# Machine-learning estimates for real and hypothetical materials (not first-principles results)

Calculations on Sc(YO3)3·6H2O in C2/c, monoclinic with ML-r2SCAN+rVV10 yield an average electron effective mass of 2.63 m_0.
With ML-r²SCAN, we obtain for Sc3Ir2Ge3 in P-62m, hexagonal an estimated electronic band gap of 0.00 eV.
Calculations on a-Al-Si-Sc-La-O-N (cation ratio Al:Si:Sc:La = 38:34:17:11, N/(N+O) = 0.11) with an ML model of a learned potential yield a mass density ρm of 3.38 g cm⁻³.
Calculations on a bilayer of LiI(H2O)2 with ML-r2SCAN+rVV10 (remark: this method failed a lab check) yield a W_sep of 0.346 J m-2.
Calculations on Fr5RbH6 in C2/m, monoclinic with ML-r2SCAN+rVV10 yield an enthalpy of formation of -0.21 eV/atom.
With ML-r2SCAN+rVV10, we obtain for TaHO2 in R3m, rhombohedral (remark: without LO-TO splitting) a highest phonon wavenumber at q = 0 (without LO–TO splitting) of 2029 cm⁻¹.
Calculations on K9La2Y4Bi3S18 in P31 with ML-r2SCAN+rVV10 yield an elastic shear modulus of 26.0 GPa.
Calculations on ZrV2O6 in Cm, monoclinic with ML-r2SCAN+U and HSE06 yield a static relative permittivity of 30.0.
Calculations on NZn7Co5 in Imm2, orthorhombic with ML-r²SCAN yield an estimated electronic band gap of 0.00 eV.
Calculations on Au(001) on Ta2O5(110) (B-type pentoxide structure) with ML-r2SCAN+rVV10 with HSE06 band edges yield a Schottky barrier height for electrons of 2.53 eV.
With ML-r²SCAN, we obtain for Zr3Ti3Ag16Al7 in P4/mmm, tetragonal an enthalpy of formation of -0.17 eV/atom.
With an ML model of a dielectric-dependent hybrid with spin–orbit coupling, we obtain for the β-In0.25Ga1.75O3/β-Al1.25Ga0.75O3 heterojunction (substrate: β-AlGaO3(010)) (remark: this method failed a lab check) a valence-band edge of β-In0.25Ga1.75O3 above that of β-Al1.25Ga0.75O3 of 0.09 eV.
Calculations on the Ca4YS5(001) surface in I4/mmm, tetragonal with ML-RPBE yield an OOH adsorption energy using the revised PBE functional of Hammer, Hansen and Nørskov of 2.42 eV.
Calculations on Mg2Pt4Ga3Y in P-4m2, tetragonal with ML-r²SCAN yield an enthalpy of formation of -0.89 eV/atom.
With ML-HSE06 with spin–orbit coupling, we obtain for In0.3125Ga0.6875As0.375Sb0.625/In0.1875Ga0.8125As0.25Sb0.75 on GaSb(110) (remark: this method failed a lab check) a conduction-band edge of In0.1875Ga0.8125As0.25Sb0.75 above that of In0.3125Ga0.6875As0.375Sb0.625 of 0.11 eV.
With ML-r²SCAN, we obtain for a single Ir ↔ Sb site swap in Ba3SbIr2O9 in P6_3/mmc, hexagonal (charge: 0) a formation energy of a pair of neighbouring anti-site defects of 0.21 eV.
Calculations on S hopping between interstitial positions in cadmium sulphide (CdS) in P6_3mc, hexagonal (path: the easiest) with ML-r2SCAN+rVV10 on a learned potential's paths yield a diffusion barrier of 0.46 eV.
With ML-r²SCAN, we obtain for DyCuGe in P63mc an enthalpy of formation of -0.77 eV/atom.
With ML-HSE06 with spin–orbit coupling, we obtain for Al0.5Ga0.5As0.5P0.5/Si0.5Ge0.5 on Si(110) (remark: this method failed a lab check) a valence-band edge of Al0.5Ga0.5As0.5P0.5 above that of Si0.5Ge0.5 of -0.65 eV.
Calculations on Ce3Zn8Si in R3m, rhombohedral with ML-r²SCAN yield an enthalpy of formation of -0.31 eV/atom.
With ML-r²SCAN, we obtain for a neutral S vacancy in CuCdTiS3 in Cm, monoclinic (sulfur-rich environment) a defect formation enthalpy ΔHf of 2.98 eV.
Calculations on the In0.1875Al0.125Ga0.6875As0.8125P0.1875/Zn0.6875Cd0.3125S heterojunction (substrate: AlAs(001)) with ML-HSE06 with spin–orbit coupling (remark: this method failed a lab check) yield a valence-band edge of In0.1875Al0.125Ga0.6875As0.8125P0.1875 above that of Zn0.6875Cd0.3125S of 1.30 eV.
With ML-r2SCAN+rVV10, we obtain for a neutral Ag vacancy in Ag2HgSnS4 in Pmn2_1, orthorhombic (silver-rich environment) a defect formation enthalpy ΔHf of 0.80 eV.
With ML-r2SCAN+U, we obtain for molybdenum pentafluoride (MoF5) in C2/c, monoclinic an enthalpy of formation of -2.59 eV/atom.